Learned estimates of DFT results for possibly hypothetical materials (not first-principles results)

According to ML-DFT-PBEsol, the (121) Ga4AgSc surface [No. 71] has a surface energy per unit area of 0.9 J m⁻².